Compound	Space group	System	Method	Remark	Result
Ca4TaAl2SbO12	P21	-	ML-r²SCAN+U	without LO-TO splitting	highest optical phonon frequency at Γ 851 cm^-1
Al-ended Ti2AlC(0001)–Pt(111) interface	-	-	ML-r²SCAN+rVV10	this method failed a lab check	interface separation energy 4.9 J m⁻²
orthorhombic Pb5Bi2S8	Cmcm	-	ML-r2SCAN	-	κL (avg., isotopically pure, 300 K, r2SCAN-BTE) 0.8 W m⁻¹ K⁻¹
tetragonal Ca4CuHgCl12	I-42d	-	ML-r²SCAN+rVV10	-	estimated band gap 1.0 eV
monoclinic magnesium diphosphate (Mg2P2O7)	C2/m	N substitutional on O	ML-HSE06	further charges may be stable	charge-state transition level (−1/0) referenced to the VBM 2.2 eV
(0001) trigonal TiV3Sb2 surface	P-3m1	-	ML-r2SCAN	-	γ_surf 1.2 J m⁻²
tetragonal FeCu3	P4/nmm	-	ML-r²SCAN, quasi-harmonic to first order	-	direction-averaged linear expansion coefficient αL(300 K) computed with the r2SCAN functional 15 ×10⁻⁶ K⁻¹
Ba6Sr2Zr3Sb4O24	C2/c	-	ML-r2SCAN	-	elastic shear modulus 88 GPa
(114) tetragonal LiGa3P2Se2 surface	P-4m2	-	ML-r2SCAN	-	IP 5.7 eV
hexagonal Pt2Si3(10-10)/cubic BaZrO3(100) interface, lattice match 2	-	-	ML-r²SCAN+rVV10	this method failed a lab check	work of separation per unit area 1.4 J m⁻²
monoclinic barium metavanadate (BaV2O6)	C2/m	vanadium-on-Ba antisite defect	ML-DD-RSH-CAM	further charges may be stable	charge-state transition level (0/+1) referenced to the VBM 3.3 eV
Al0.47Ta0.36La0.17O1.86 glass	-	-	ML-HSE06	a learned potential made the glass	estimated electronic band gap taking tail states into account 5.1 eV
SrBO3	Pm-3m	-	ML-r²SCAN, quasi-harmonic to first order	-	direction-averaged linear expansion coefficient αL(300 K) computed with the r2SCAN functional 11 ×10⁻⁶ K⁻¹
bcc Mo(100)/rhombohedral As(0001) interface	-	-	ML-r²SCAN+rVV10	this method failed a lab check	work of separation per unit area 3.2 J m⁻²
tetragonal Nb8Ge	I4/mmm	-	ML-r2SCAN	-	estimated band gap 0.0 eV
(100) monoclinic ordered Hf2.5Zr0.5P2 surface	C2/m	-	ML-r²SCAN+rVV10	-	E_vac − EF 4.0 eV